gadolinium scandate (001) [Pnma] grown on germanium telluride (11-20) [R3m]
functional: ML-r2SCAN+rVV10
remark: this method failed a lab check
work of separation per unit area: 1.01 J m⁻²

Pd₂Cd₃As (space group #123)
functional: ML-DFT (r2SCAN)
Drude plasma frequency: 5.35 eV

AgTi–alumina interface, interfacial oxygen 7 nm⁻²
functional: ML-DFT (r2SCAN)
remark: a learned potential made the glass
work of adhesion Wad for rigid separation: 2.85 J m⁻²

In₀.₃₇₅Ga₀.₆₂₅As₀.₃₇₅Sb₀.₆₂₅/In₀.₈₁₂₅Ga₀.₁₈₇₅P heterostructure grown on InP(001)
functional: ML-HSE06 + SOC
remark: this method failed a lab check
valence band step from In₀.₈₁₂₅Ga₀.₁₈₇₅P to In₀.₃₇₅Ga₀.₆₂₅As₀.₃₇₅Sb₀.₆₂₅: 1.04 eV

EuLuCl₅ (space group #71)
functional: ML-DFT (r2SCAN)
electron effective mass: 1.01 m_e

NbSn₂ on an InAlAs₂(110) substrate
functional: ML-DFT (r2SCAN)
specific interfacial energy: 0.90 J m⁻²

Y₄Al₃Sn (space group #20)
functional: ML-DFT (r2SCAN)
Drude plasma frequency: 2.24 eV

Zr₂SiB (space group #194), neutral B vacancy (VB), B-rich
functional: ML-r2SCANh
formation energy: 1.84 eV

crystalline PtTc–alumina interface, interfacial oxygen 4.5 nm⁻²
functional: ML-DFT (r2SCAN)
remark: a learned potential made the glass
work of adhesion Wad for rigid separation: 1.83 J m⁻²

HfGe₂Mo₉IrOs₃ (space group #115)
functional: ML-DFT (r2SCAN)
elastic shear modulus: 120 GPa

palladium silicide (0001) [P-62m] grown on Ni₂In₃(10-10) [P-3m1]
functional: ML-r2SCAN+rVV10
remark: this method failed a lab check
work of separation per unit area: 2.74 J m⁻²

Cd(0001) on TiSi2(001) (C49 structure)
functional: ML-r2SCAN+rVV10
remark: this method failed a lab check
interface separation energy: 1.34 J m⁻²

potassium fluoride (100) [Fm-3m]/indium fluoride (0001) [R-3c]
functional: ML-r2SCAN+rVV10 with HSE06 band edges
valence band step from InF₃ to KF: 2.25 eV

LiAl₄Zn₆Ag₃Pd₂ (space group #107)
functional: ML-DFT (r2SCAN)
plasma energy ħω_p (r2SCAN): 6.36 eV

a-Te-Si-S (27 at.% Si and 27 at.% S, balance Te)
functional: ML-r2SCAN+D3
remark: a learned potential made the glass
estimated electronic band gap ignoring tail states: 1.64 eV

Ba₆AlGaSi₄Ru₆ (110) (space group #71)
functional: ML-vdW-DF-cx
work function φ: 2.38 eV

C10H23N2O2AcS2 (space group P-1)
functional: ML-r2SCAN+rVV10
formation energy: -0.37 eV per atom

TlTiBr₃ (space group #1)
functional: ML-r2SCAN+U+rVV10
formation energy: -1.24 eV per atom

Mg2GeO4 (space group Fd-3m), C on O's site
functional: ML-r2SCAN with HSE06 band edges
remark: further charges may be stable
transition level ε(+/0) measured from the VBM: 2.88 eV

a-S-Ge-Si (26 at.% Ge and 20 at.% Si, balance S)
functional: an ML model of a learned potential
ρ: 2.44 g/cc

gold(110) [Fm-3m] grown on tungsten mononitride (0001) [P-6m2], coincidence cell 2
functional: ML-r2SCAN+rVV10
remark: this method failed a lab check
work of separation per unit area: 4.09 J m⁻²

BaTa4Pb7F36 (space group P63/mcm)
functional: ML-r2SCAN+rVV10
bulk modulus: 55 GPa

RbMnAs₂O₇ (space group #5)
functional: ML-r2SCAN+U
electron effective mass: 1.55 m_e

Mn₂IrPt (space group #123)
functional: ML-DFT (r2SCAN)
remark: without LO-TO splitting
top zone-centre optical mode: 238 cm-1